Within ML-r2SCAN with HSE06's shift, amorphous Cr90Al10 oxide (remark: a learned potential made the glass; this method failed a lab check) is found to have a predicted Tauc gap of 3.75 eV.
lanthanum tantalum oxide (La$_3$TaO$_7$) [Cmcm] was studied in ML-r²SCAN, where its static permittivity equals 44.5.
CaLi$_6$S$_2$O$_{11}$ [P$\bar{1}$] was studied in ML-r²SCAN, where its hole mass equals 10.0 m_e.
Within ML-r²SCAN, In$_2$Cd$_2$P$_4$S$_{15}$ [Cc] is found to have a bulk modulus of 21.3 GPa.
Within ML-r2SCAN+rVV10 with HSE06 band edges, the CaHI(001) (P4/nmm)/CaSb$_2$O$_6$(10$\bar{1}$1) (P$\bar{3}$1m) interface is found to have a valence offset (film less substrate) of 2.01 eV.
Within ML-PBEsol + spin-orbit coupling, BaPdMg$_2$ intermetallic [Cmcm] is found to have a resistivity at 300 K of 31.3 μΩ cm.
The (211) surface of Ca$_5$Hf$_8$Mg$_4$W intermetallic [I4/mmm] was studied in ML-r²SCAN, where its work function equals 3.11 eV.
strontium beryllium nitride (SrBe$_5$N$_4$) [I$\bar{4}$] was studied in ML-r²SCAN, where its electronic permittivity by r2SCAN equals 4.85.
Rh$_{15}$Ni$_8$Co$_{12}$In$_2$Zn$_3$(114) [I4/mmm] was studied in ML-RPBE, where its adsorption energy of H by RPBE equals -0.47 eV.
A neutral copper monovacancy in TiCu$_3$ intermetallic [I4/mmm] (Cu-rich) was studied in ML-r²SCAN, where its defect formation energy equals 1.33 eV.
Within ML-r²SCAN, a Ni$_2$Si contact to 4H-SiC(0001) is found to have an interface energy of 1.93 J/m².
The (001) surface of Ta11Pt4 [P42/mnm] was studied in ML-r²SCAN, where its surface energy equals 2.85 J/m².